Machine-learning estimates, not calculations

Crystal  Symmetry  System  Functional  Remark  Result
beta-Si3N4  P63/m  P on N's site next to a vacancy of Si  ML-estimated hybrid DFT (HSE06)  shallow levels aren't counted  charge-state transition level (2+/+) referenced to the VBM 1.67 eV
C-type Sc2O3  -  La(Sc)–Vac(O) center  surrogate hybrid DFT (HSE06)  -  E_bind for (La(Sc)-Vac(O))^{•} formed from La(Sc)^{×} + Vac(O)^{•} (energy released on pairing) 0.34 eV
bixbyite In2O3  Ia-3  Te on O's site next to interstitial Fe  estimated hybrid DFT (HSE06)  shallow levels aren't counted  charge-state transition level (4+/2+) referenced to the VBM 0.75 eV
m-HfO2  -  As(Hf)–C(Hf) center  ML-estimated hybrid DFT (HSE06)  -  E_bind for Fermi level at the host's own trapped hole's level (energy released on pairing) 0.57 eV
monoclinic ZrO2  P21/c  In on Zr's site next to La on Zr's site  surrogate hybrid DFT (HSE06)  -  E_bind for (In(Zr)-La(Zr))^{•} formed from In(Zr)^{•} + La(Zr)^{×} (energy released on pairing) 1.27 eV
HfZrO4  Pc  La(Hf)–Vac(Hf) center, ordered mixed crystal  ML-hybrid DFT (HSE06)  -  E_bind for neutral defects (energy released on pairing) 1.22 eV
InP  -  Ag diffusing interstitially, charge state +2  estimated DFT (r2SCAN)  -  migration barrier 0.67 eV
cubic BN  -  Mo(B)–Si(B) center  ML-predicted hybrid DFT (HSE06)  -  E_bind for (Mo(B)-Si(B))′ formed from Mo(B)′ + Si(B)^{×} (energy released on pairing) 1.63 eV
zincblende ZnS  F-43m  Ta diffusing interstitially, charge state +1  ML-estimated hybrid DFT (HSE06)  -  migration barrier 1.28 eV
sapphire (Al2O3)  -  La(Al)–Sn(Al) center  ML-hybrid DFT (HSE06)  -  E_bind for (La(Al)-Sn(Al))′′ formed from La(Al)^{×} + Sn(Al)′ + e⁻ (energy released on pairing) 0.39 eV
ZnO  -  Fe(Zn)–N(O) center  estimated hybrid DFT (HSE06)  shallow levels aren't counted  charge-state transition level (+/0) referenced to the VBM 1.07 eV
cassiterite (SnO2)  -  complex formed by a Re-on-Sn substitution and a Re-on-Sn substitution  ML-estimated hybrid DFT (HSE06)  shallow levels aren't counted  charge-state transition level (5+/4+) referenced to the VBM 0.78 eV
SiGe  F-43m  Ta migration by the interstitial mechanism, ordered zinc-blende, charge +2  ML-estimated hybrid DFT (HSE06)  -  migration barrier 2.16 eV
4H-SiC  P63mc  Zn on C's site next to a vacancy of C  ML-estimated hybrid DFT (HSE06)  shallow levels aren't counted  charge-state transition level (0/-) referenced to the VBM 2.31 eV
cuprite Cu2O  Pn-3m  vanadium diffusing interstitially, charge state +5  ML-DFT (r2SCAN)  -  migration barrier 0.95 eV
GaN  -  Sb(Ga)–Cu(i) center  estimated hybrid DFT (HSE06)  shallow levels aren't counted  charge-state transition level (3+/+) referenced to the VBM 1.97 eV
diamond-cubic C  Fd-3m  Hf–vacancy pair moving on the C sublattice, charge state 0  surrogate DFT (r2SCAN)  -  migration barrier 8.98 eV
wurtzite BeO  P63mc  Pd diffusing interstitially, charge state 0  ML-DFT (r2SCAN)  -  migration barrier 0.77 eV
rhombohedral LaAlO3  R-3c  Mg on Al's site next to S on O's site  ML-hybrid DFT (HSE06)  -  E_bind for (Mg(Al)-S(O))^{•••••} formed from Mg(Al)′ + S(O)^{••••••} (energy released on pairing) 1.64 eV
GaAs  -  In(Ga)–Nb(Ga) center  surrogate hybrid DFT (HSE06)  -  E_bind for (In(Ga)-Nb(Ga))^{•} formed from In(Ga)^{×} + Nb(Ga)^{•} (energy released on pairing) 0.05 eV
ZnSe  -  Al(Zn)–P(Zn) center  surrogate hybrid DFT (HSE06)  shallow levels aren't counted  charge-state transition level (2+/0) referenced to the VBM 1.4 eV
rutile TiO2  P42/mnm  Co diffusing interstitially, charge state +1  ML-estimated DFT (r2SCAN)  -  migration barrier 0.9 eV
zincblende BAs  F-43m  O diffusing interstitially, charge state -2  ML-estimated DFT (r2SCAN)  -  migration barrier 1.82 eV
AlN  -  Ba(Al)–W(Al) center  ML-estimated hybrid DFT (HSE06)  shallow levels aren't counted  charge-state transition level (2+/+) referenced to the VBM 2.18 eV
beta-Ga2O3  C2/m  La on Ga's site next to Si on Ga's site  ML-estimated hybrid DFT (HSE06)  -  E_bind for (La(Ga)-Si(Ga))^{•} formed from La(Ga)^{×} + Si(Ga)^{•} (energy released on pairing) 0.16 eV
diamond cubic Si  Fd-3m  Pd on Si's site next to interstitial Cr  surrogate hybrid DFT (HSE06)  -  E_bind for neutral defects (energy released on pairing) 1.64 eV
quartz (SiO2)  P3221  interstitial Be atom adjacent to an interstitial vanadium atom  ML-predicted hybrid DFT (HSE06)  -  E_bind for EF = Ev + Eg/2 (energy released on pairing) -0.38 eV
InGaZnO4  P2/m  Li(Zn)–Na(i) center, ordered mixed crystal  ML-hybrid DFT (HSE06)  -  E_bind for (Li(Zn)-Na(i))^{•} formed from Li(Zn)^{×} + Na(i)^{•} (energy released on pairing) 0.26 eV
2H-MoS2  P63/mmc  Ga on Mo's site next to Zr on Mo's site  ML-hybrid DFT (HSE06)  -  E_bind for (Ga(Mo)-Zr(Mo))′′ formed from Ga(Mo)^{×} + Zr(Mo)′′ (energy released on pairing) 0.37 eV
CdTe  -  C diffusing interstitially, charge state 0  estimated DFT (r2SCAN)  -  migration barrier 0.69 eV